{"compound": "H-terminated diamond(110) contacted by NbRh3", "method": "ML-r2SCAN with HSE06 band edges", "remark": "this method failed a lab check", "electron Schottky barrier [eV]": 4.75}
{"compound": "amorphous silicon aluminum zirconium oxynitride (Al/(Si+Al+Zr) = 0.21, Zr/(Si+Al+Zr) = 0.14, N/(N+O) = 0.49)", "method": "ML-r2SCAN+rVV10", "remark": "a learned potential made the glass", "volumetric mass density [g/cm3]": 3.29}
{"compound": "ML HfS2 contacted by Cu3Au(111)", "method": "ML-r2SCAN+rVV10 with HSE06 band edges", "remark": "this method failed a lab check", "electron Schottky barrier [eV]": 0.27}
{"compound": "P-3m1 Ge2Sb2Te5(0001) on Cmc21 Si2N2O(110)", "method": "ML-r2SCAN+rVV10 with HSE06 band edges", "valence band offset of Ge2Sb2Te5 with respect to Si2N2O [eV]": 1.93}